Provenance: each value below was estimated by a machine-learned model emulating the named method, and none was calculated or measured. Some random noise has been added.

The short answer is that the ML-r2SCAN+rVV10 work of separation after relaxation for an overlayer of CuPd(110) on Hf-ended SrHfO3(101) (orthorhombic perovskite structure) with S at 11.3 atoms per nm² at the buried interface (remark: this method failed a lab check: a work of adhesion's change between two substrates) is 0.49 J/m².
Method: ML-r2SCAN; property: relaxed work of separation (cost per unit area of detaching the film, with the impurity on the more favourable face); structure: Cd(0001) on SiC(110) (zinc blende structure) with 10.6 atoms of O per square nanometre where the two meet (remark: not checked against measurements); value: about 1.30 J/m².
For the segregation energy (dopant energy at the best interface site minus that inside the semiconductor) of interstitial Cr at the SiGe(001) face beneath a layer of V3Rh (remark: an idealized interface), ML-r2SCAN yields -4.23 eV.
ML-r2SCAN+rVV10 predicts the interfacial work of separation for the interface between Cu(001) and RuB2(110) (ruthenium diboride structure) containing 11.4 Si atoms per square nanometre (remark: this method has passed no lab check, and failed one on pairs that react) to be 3.10 J/m².
Within ML-HSE06, the binding energy (energy released when two neutral defects form a neutral pair) for Cu on the Si sublattice adjacent to the N interstitial in Si (Fd-3m) comes to 1.22 eV.
For the work of separation after relaxation for the TiN(001)-on-ThO2(110) (fluorite structure) interface carrying C at 1/2 monolayer coverage (remark: not checked against measurements), the ML-r2SCAN value is about 0.3 J/m².
With the ML-r2SCAN functional, the dopant segregation energy (best interface site relative to the semiconductor interior, negative if the interface is preferred) for a single Cl interstitial at the buried interface of amorphous Y0.8Ta0.2O1.7-covered SiGe3(001) (remark: an idealized interface; a learned potential made the glass) works out to -3.35 eV.
Based on ML-HSE06, the pair binding energy (neutral charge states, negative if unbound) for the nearest-neighbour pair of a single F atom replacing P and the O-on-P substitution in GaP is estimated at 0.62 eV.
In the ML-r2SCAN description of Pb on Si(110) with one Pd atom in an interstitial position at the interface (remark: an idealized interface), the interfacial segregation energy is about -1.4 eV.
We report the ML-r2SCAN+rVV10 relaxed interfacial work of separation for Ca(001) on B-ended ZrB2(0001) (aluminium diboride structure) with a sheet density of 7.7e14 P atoms per cm² where the two meet (remark: this method has passed no lab check, and failed one on pairs that react) as 1.4 J/m².
Going by ML-r2SCAN, the bulk-to-interface transfer energy (dopant energy at the best interface site minus that in the semiconductor) for the F interstitial at the plane of contact between amorphous Tm0.7Al0.3O0.91N0.39 and SiGe3(001) (remark: an idealized interface; a learned potential made the glass) should be -1.6 eV.
System: an extra Ta atom between lattice sites placed at the Hf5Ga3 (relaxed from COD 1523286)-on-SiGe(110) interface (remark: an idealized interface); functional: ML-r2SCAN; segregation energy: -2.7 eV.
System: Bi substituting for Si at the junction of ZrSi2 and SiGe(001) (remark: an idealized interface); functional: ML-r2SCAN; best-site segregation energy (interface minus semiconductor interior): about -1.3 eV.
